At the ML-r2SCAN level, Na2MgSi5O12 [No. 13] (remark: without LO-TO splitting) shows a highest optical phonon frequency at Γ of 1181 1/cm.
According to an ML model of a dielectric-dependent hybrid with spin–orbit coupling, the La0.5Y0.5Al0.5In0.5O3–PbTiO3 heterointerface, pseudomorphic on NdGaO3(001) (remark: this method failed a lab check) has a conduction band step from La0.5Y0.5Al0.5In0.5O3 to PbTiO3 of -2.73 eV.
At the ML-r2SCAN level, Hf4Ti2Al4In8C15 [No. 107] shows a ρ(300 K) of 32.7 uOhm cm.
At the ML-r2SCAN level, the (110) surface of YGe2TaO8 [I-4m2] shows an ionisation energy of 7.68 eV.
At the ML-r2SCAN level, PrLu7O12 [No. 24] (at a temperature of 300 K) shows an isotopically pure κph of 9.4 W/m-K.
According to ML-r2SCAN with HSE06 band edges, NbIr deposited on AlN (000-1) (remark: this method failed a lab check) has an n-type barrier height of 2.22 eV.
At the ML-r2SCAN with HSE06's shift level, amorphous Ti0.48B0.33Al0.19O1.74 (remark: a learned potential made the glass; this method failed a lab check) shows a predicted Tauc-plot optical bandgap of 4.19 eV.
At the ML-PBE0 level, TlEr2Re2O8(BiO4) [No. 15] shows a clamped-ion dielectric permittivity ε(∞) of 3.97.